Compound & Space group & System & Functional & Remark & Result \\
\hline
Hf3Sn on amorphous Al2O3 & - & - & ML-DFT-r2SCAN & a learned potential made the glass; this method failed a lab check & eWF 3.79 eV \\
CaV$_{5}$Ga$_{2}$Ge$_{4}$ & #225 & - & ML-DFT-PBEsol & - & E$_{form}$ -0.31 eV atom⁻¹ \\
Hf$_{3}$Zn$_{2}$N & #227 & - & ML-DFT-r2SCAN & - & electron-phonon resistivity at 300 K 160 μΩ·cm \\
melt-quenched amorphous Zn$_{0.53}$Hf$_{0.47}$O$_{1.47}$ & - & - & ML-r2SCAN+rVV10 & a learned potential made the glass & formation energy E$_{f}$ -2.76 eV atom⁻¹ \\
Cr$_{4}$Mo$_{5}$O$_{17}$ & #2 & neutral missing O atom, O-rich & ML-DFT-r2SCAN & - & E$_{form}$ 4.63 eV \\
Na$_{2}$Y$_{4}$SnSe$_{2}$S$_{6}$ & #12 & - & ML-DFT-r2SCAN & - & electron effective mass m* 0.66 m₀ \\
Hf$_{6}$Zr$_{3}$N & #193 & (21$\bar{3}$0) slab & ML-DFT-r2SCAN & - & E$_{ad}$ of O using r²SCAN -3.81 eV \\
film of CrB(010) on Mo$_{2}$C(101) & - & - & ML-r2SCAN+rVV10 & this method failed a lab check & ideal work of separation 5.35 J/m² \\
stannite Cu$_{2}$HgSnS$_{4}$ & - & H interstitial & ML-r2SCAN with HSE06 band edges & further charges may be stable & (+1/0) thermodynamic transition level above the valence band edge 0.68 eV \\
MnGaCo$_{4}$Ge & #123 & - & ML-DFT-HSE06 & - & predicted electronic band gap 0.00 eV \\
NbC on GaAs(001) & - & - & ML-DFT-r2SCAN & - & interfacial energy 0.84 J/m² \\
MgS/In0.1875Ga0.8125As0.6875Sb0.3125 on GaP(110) & - & - & ML-HSE06 + spin-orbit coupling & this method failed a lab check & conduction band offset (In$_{0.1875}$Ga$_{0.8125}$As$_{0.6875}$Sb$_{0.3125}$ relative to MgS) -0.57 eV \\
KNbO$_{3}$/AgTa$_{x}$Nb$_{1-x}$O$_{3}$ (x = 0.25), coherently strained to (001)-oriented K$_{0.5}$Na$_{0.5}$NbO$_{3}$ & - & - & an ML model of a dielectric-dependent hybrid + spin-orbit coupling & this method failed a lab check & valence band offset (KNbO$_{3}$ relative to AgTa$_{0.25}$Nb$_{0.75}$O$_{3}$) -0.67 eV \\
YRhAl$_{5}$ & #123 & - & ML-DFT-r2SCAN & - & predicted electronic band gap 0.00 eV \\
monolayer GeSe on Bi(01-12) & - & - & ML-r2SCAN+rVV10 with HSE06 band edges & this method failed a lab check & Schottky barrier Φ$_{n}$ 1.00 eV \\
SbPSe & #71 & (001) slab & ML-DFT-r2SCAN & - & surface energy γ 0.09 J/m² \\